Formula	Symmetry	System	Theory	Remark	Result
Pt2Se5 (010)	No. 63	-	ML-DFT-r2SCAN	-	surface formation energy 0.09 J/m²
NaNi2AlO6	No. 44	-	ML-r2SCAN+U	-	average electron effective mass 2.12 m_0
MgSn7Te7S	R-3m	-	ML-rev-vdW-DF2	-	estimated bandgap energy 0.00 eV
Li3BS3	No. 62	Cu_Li	ML-r2SCAN with HSE06 band edges	further charges may be stable	transition level ε(0/1-) measured from the VBM 3.76 eV
AlZnSi	No. 62	-	ML-DFT-r2SCAN	-	ΔE_f 0.16 eV per atom
GaAsSb (Sb content 93.75%)/In0.875Ga0.125As0.875Sb0.125 heterostructure on GaP(001)	-	-	ML-HSE06 with spin–orbit coupling	this method failed a lab check	valence band lineup (GaAs0.0625Sb0.9375 measured from In0.875Ga0.125As0.875Sb0.125) 0.61 eV
YFeTiS3	Cmcm	-	ML-DFT-HSE06	-	estimated bandgap energy 0.00 eV
F4H12BRbO12Sr	No. 1	-	ML-r2SCAN and r2SCAN+rVV10	-	static k value 5.44
Na3MgSc3CrW6O28	No. 13	v_O^{0}, oxygen-rich environment	ML-DFT-r2SCAN	-	ΔE_f 1.02 eV
Cu6IrGa2	P-62m	(21-30) surface	ML-DFT-r2SCAN	-	surface formation energy 1.53 J/m²
amorphous Te56Ti30Hf14 oxide	-	-	ML-r2SCAN+rVV10	a learned potential made the glass	formation energy per atom -2.10 eV per atom
CdIn2GeN4	No. 121	-	ML-DFT-r2SCAN	-	bulk modulus K 150 GPa
Sr4MnTaO8 (010)	No. 65	from the bulk band edges	ML-r2SCAN+U	-	VBM depth below vacuum 2.89 eV
ZnGa4S7	No. 5	-	ML-r2SCAN+rVV10	-	κ_L (avg., isotopically pure, 300 K, r2SCAN-BTE) 10.1 W m-1 K-1
Am2Co3O7	No. 58	-	ML-DFT-r2SCAN	-	ΔE_f -2.11 eV per atom
C26H19N3O6	No. 5	-	ML-r2SCAN and r2SCAN+rVV10	-	ion-clamped dielectric constant 3.11
Ho4Ge2Bi2Pt3S4	No. 166	-	ML-DFT-HSE06	4f levels left out	estimated bandgap energy 0.00 eV
CoAl(110) on Sr-ended SrHfO3(101) (orthorhombic perovskite structure)	-	-	ML-r2SCAN+rVV10 with HSE06 band edges	-	n-type Schottky barrier height 2.28 eV
Ag3Sc (111)	No. 221	-	ML-RPBE	-	oxygen adsorption energy calculated with the RPBE functional -1.32 eV
Ca5Ga2N4	No. 64	-	ML-DFT-r2SCAN	-	ΔE_f -0.93 eV per atom
amorphous Ti0.36La0.35Si0.29O1.825	-	-	ML-r2SCAN+rVV10	a learned potential made the glass	density 4.51 g/cm3
Pr5C2Cl9	P-1	-	ML-DFT-r2SCAN	-	average electron effective mass 3.6 m_0
TaVO5	No. 63	O_i	ML-r2SCAN with HSE06 band edges	further charges may be stable	transition level ε(1+/0) measured from the VBM 1.66 eV
K3InF6	Pn-3	-	ML-DFT-r2SCAN	-	effective mass of holes 24.3 m_0